At the ML-HSE06 level, the (0001) surface of SrCa$_{3}$N$_{2}$I$_{2}$ in P3m1 (from the bulk band edges) shows an IP of 6.13 eV.